Estimates from a network trained on simulations for possibly hypothetical materials (not first-principles results)

With ML-r2SCAN, we obtain for Ni6RhPt5 (space group Immm) an atomisation energy per atom of 5.26 eV atom⁻¹.

With ML-r2SCAN, we obtain for Co3Ni2 (space group P-3m1) an atomisation energy per atom of 4.68 eV atom⁻¹.

With ML-r2SCAN, we obtain for YScMgBi (space group F-43m) an atomisation energy per atom of 3.43 eV atom⁻¹.

With ML-r2SCAN, we obtain for SrFeAu2P (space group P4/mmm) an atomisation energy per atom of 3.84 eV atom⁻¹.

With ML-r2SCAN, we obtain for CaCeCuS3 (space group P21/m) an atomisation energy per atom of 5.03 eV atom⁻¹.

With ML-r2SCAN, we obtain for Li2ScCoSe4 (space group I-42m) an atomisation energy per atom of 3.87 eV atom⁻¹.

With ML-r2SCAN+rVV10, we obtain for Na2MnZr2S6 (space group C2/m) an atomisation energy per atom of 4.91 eV atom⁻¹.

With ML-r2SCAN+rVV10, we obtain for Ga(OH)2Br (space group Pnma) an atomisation energy per atom of 3.82 eV atom⁻¹.

Calculations on La5Ni2In (space group I4/mcm) with ML-r2SCAN yield an atomisation energy per atom of 4.23 eV atom⁻¹.

With ML-r2SCAN, we obtain for Sc2Cu2Si4Ag2Se (space group Fmmm) an atomisation energy per atom of 4.26 eV atom⁻¹.

Calculations on AgGe2Pd2Pt (space group C2/m) with ML-r2SCAN yield an atomisation energy per atom of 4.39 eV atom⁻¹.

With ML-r2SCAN, we obtain for Y5GaS4 (space group I4/m) an atomisation energy per atom of 5.53 eV atom⁻¹.